a SiGe (Ge content 28.125%)/Ge heterostructure, (001) orientation, at the in-plane lattice constant of Si was studied in ML-HSE06 with spin–orbit coupling (remark: this method failed a lab check), where its electron barrier from Si$_{0.71875}$Ge$_{0.28125}$ into Ge equals 0.31 eV.

Within ML-HSE06 with spin–orbit coupling, an InGaAs (In content 25%)/GaAsSb (Sb content 43.75%) heterostructure, (001) orientation, at the in-plane lattice constant of ZnTe (remark: this method failed a lab check) is found to have an electron barrier from In$_{0.25}$Ga$_{0.75}$As into GaAs$_{0.5625}$Sb$_{0.4375}$ of 0.31 eV.

Within ML-HSE06 with spin–orbit coupling, In0.75Ga0.25As0.75P0.25/Cd0.0625Mg0.9375Se on In0.125Al0.875Sb(001) (remark: this method failed a lab check) is found to have an electron barrier from In$_{0.75}$Ga$_{0.25}$As$_{0.75}$P$_{0.25}$ into Cd$_{0.0625}$Mg$_{0.9375}$Se of 1.18 eV.

an In$_{0.6875}$Al$_{0.25}$Ga$_{0.0625}$As/GaSb heterostructure, (001) orientation, at the in-plane lattice constant of InAs was studied in ML-HSE06 with spin–orbit coupling (remark: this method failed a lab check), where its electron barrier from In$_{0.6875}$Al$_{0.25}$Ga$_{0.0625}$As into GaSb equals 0.63 eV.

a ZnCdSe (Zn content 31.25%)/In$_{0.8125}$Ga$_{0.1875}$As$_{0.125}$P$_{0.875}$ heterostructure, (001) orientation, at the in-plane lattice constant of InAs$_{0.625}$P$_{0.375}$ was studied in ML-HSE06 with spin–orbit coupling (remark: this method failed a lab check), where its electron barrier from Zn$_{0.3125}$Cd$_{0.6875}$Se into In$_{0.8125}$Ga$_{0.1875}$As$_{0.125}$P$_{0.875}$ equals 0.05 eV.

Within ML-HSE06 with spin–orbit coupling, a GaAs/InGaAs (In content 37.5%) heterostructure, (110) orientation, at the in-plane lattice constant of InAs$_{0.4375}$P$_{0.5625}$ (remark: this method failed a lab check) is found to have an electron barrier from GaAs into In$_{0.375}$Ga$_{0.625}$As of -0.07 eV.

a GaAs/InGaAs (In content 43.75%) heterostructure, (110) orientation, at the in-plane lattice constant of InP was studied in ML-HSE06 with spin–orbit coupling (remark: this method failed a lab check), where its electron barrier from GaAs into In$_{0.4375}$Ga$_{0.5625}$As equals -0.04 eV.

In0.1875Ga0.8125As/Al0.25Ga0.75As on GaAs(001) was studied in ML-HSE06 with spin–orbit coupling (remark: this method failed a lab check), where its electron barrier from In$_{0.1875}$Ga$_{0.8125}$As into Al$_{0.25}$Ga$_{0.75}$As equals 0.38 eV.